Surrogate-model predictions

formula, case, method, result
baddeleyite-type hafnium oxide, complex of interstitial Co and interstitial Li (Co_i–Li_i), estimated HSE06, binding energy (positive if they attract) (between neutral defects) 0.87 eV
2H-tungsten diselenide, complex of Hf incorporated on the W sublattice and a vacancy on the W sublattice (Hf_W–V_W), estimated HSE06, binding energy (positive if they attract) (Hf_W(-2) + v_W(-1) → Hf_W–v_W(-3)) 0.16 eV